## LaCu₂SiGe(1 0 3) surface (I4/mmm)
ML-r2SCAN results
ΔE_H₂O* (r2SCAN): -0.7 eV

## Cu₃Ti(AsO₄)₄ (Pm)
ML-r2SCAN results
m_h*: 3.1 mₑ

## interface of β-Ga₁.₇₅In₀.₂₅O₃ with β-Ga₀.₅Al₁.₅O₃ grown on β-Ga₂O₃(010)
an ML model of a dielectric-dependent hybrid+SOC results
remark: this method failed a lab check
VBM of β-In₀.₂₅Ga₁.₇₅O₃ relative to β-Al₁.₅Ga₀.₅O₃: 0.1 eV

## Sr₂SeTe (P4/nmm)
ML-HSEsol results
static ε_r: 11

## interface of AlP with Al₀.₆₂₅Ga₀.₃₇₅As₀.₅P₀.₅ grown on Si(001)
ML-HSE06+SOC results
remark: this method failed a lab check
CBM of Al₀.₆₂₅Ga₀.₃₇₅As₀.₅P₀.₅ relative to AlP: 0.3 eV

## CaTa₅Bi₂Pb₂W (Cmcm)
ML-r2SCAN results
ħω_p: 2.9 eV

## LiBa6Ac2V3O16 (P2/m)
ML-r2SCAN+U results
enthalpy of formation: -3.1 eV atom⁻¹

## CaGa₂O₄ (Fd3̄m), Vac(O) migration, ion charge: -2, path: the easiest
ML-HSE06 on a learned potential's paths results
activation energy for migration: 0.4 eV

## hexagonal CdS(101̄0) grown on BP(111)A, fit 2
ML-r2SCAN+rVV10 with HSE06 band edges results
VBM of CdS relative to BP: -1.0 eV

## MnAlSi2 (Pnma)
ML-r2SCAN results
enthalpy of formation: -0.1 eV atom⁻¹

## Li2PdF4 (P21/c)
ML-r2SCAN results
compression modulus: 52 GPa

## Sr3ZrPt2O9 (P-3m1), at 300 K
ML-r2SCAN+U results
lattice contribution to thermal conductivity in the isotopically pure limit: 4 W/mK

## VN(100)/ML α-In₂Se₃ (octahedral In down)
ML-r2SCAN+rVV10 results
rigid work of separation: 0.8 J m⁻²

## SrN₆(011) grown on Sr₂Si(001)
ML-r2SCAN+rVV10 with HSE06 band edges results
VBM of SrN₆ relative to Sr₂Si: -3.7 eV

## TaBiO3 (P21/c), (100) surface
ML-r2SCAN results
IP: 4.0 eV

## LiPdPt₆ (Fm3̄m)
ML-r2SCAN results
bulk resistivity at room temperature: 13 μΩ cm

## CaSn(CO3)2 (P63/mmc)
ML-r2SCAN results
m_h*: 2.2 mₑ

## Ca2AlNbO6 (P21/c), (111) surface, from the bulk band edges
ML-HSE06 results
IP: 7.9 eV

## interface of KSb₀.₇₅Nb₀.₂₅O₃ with NaSb₀.₂₅Nb₀.₇₅O₃ grown on YGa₀.₂₅Lu₀.₇₅O₃(001)
an ML model of a dielectric-dependent hybrid+SOC results
remark: this method failed a lab check
CBM of NaNb₀.₇₅Sb₀.₂₅O₃ relative to KNb₀.₂₅Sb₀.₇₅O₃: 0.7 eV

## WN(0001)/CaMg₂As₂(0001) interface
ML-r2SCAN+rVV10 with HSE06 band edges results
remark: this method failed a lab check
Φ_Bn: 0.4 eV

## Si9O17Te (P21), As on Si's site, in the growth that favours it most
ML-r2SCAN with HSE06 band edges results
remark: further charges may be stable
defect formation enthalpy with the Fermi energy at midgap: 2.1 eV

## SrZrO₃ (Pm3̄m), Vac(Sr) migration, ion charge: 2, path: the easiest
ML-HSE06 on a learned potential's paths results
activation energy for migration: 2.9 eV

## Nb₂NSe₂ (P6₃mc)
ML-r2SCAN+rVV10 results
remark: without LO-TO splitting
highest phonon wavenumber at q = 0 (without LO–TO splitting): 575 1/cm

## Cs₂Zn₂O₃ (P2₁/c)
ML-HSE06 results
estimated bandgap: 3.2 eV